Estimates, from a fitted model

# ML-estimated κ_L [W/(m K)]; ML-estimated highest phonon frequency [cm⁻¹]; ML-estimated characteristic Debye temperature [kelvin]
erbium silver sulfide (ErAgS2) 1.28 290 220
Ba2GeSb2 0.88 183 200
copper nickel ruthenium phosphide (Cu1.0989Ni0.0111Ru0.9P0.99) 3.18 418 340
Ge0.99Ti0.018Pt0.002Te 1.69 147 210
MnSnTa intermetallic 4.93 263 300
GeSbTe3 0.75 266 170
Mg2Ni12P7 3.38 424 400
Ba2Li3Zn4Sb4P 1.55 350 260
osmium antimonide (OsSb3) (P42/mnm) 3.95 228 270
copper antimony ditelluride (CuSbTe2) 1.38 171 190
CeSnPd0.8Pt0.2 (Pnma) 1.92 191 220
Ge0.7Sn0.3Sb2Te4 0.469 172 170
Zr5SiBi3 3.70 335 260
vanadium gold antimonide (V6AuSb2) 8.4 295 320
Ca0.94Fe4Sb10.872P1.208 1.71 310 310
BaNa2GeO4 1.75 760 360
Se6Sr5Sn9 1.28 170 210
titanium arsenide (Ti7As4) 7.0 360 380
ZnSiSb2 11.3 354 280
SrLi3Cd2Sb2P 1.59 339 270
P7SnCu3 (P21/m) 3.57 444 390
CdHo(NiSb)2 (F-43m) 2.15 208 270
NiSn6Pd intermetallic 1.44 192 230
MnSiP 17.3 509 640
gallium gold chloride (GaAuCl4) 0.61 438 120
Eu0.96Ru0.12Fe3.88Sb11.94 1.57 254 280
yttrium palladium antimonide (Y3Pd3Sb4) 2.06 205 260
Mo2.53Er1.47Bi3 intermetallic 3.21 233 200
aluminum gallium nickel oxide (Al2Ga4Ni2O11) 13.4 770 620
Dy2TeCo 3.60 213 220
YbCrAs3 3.38 278 260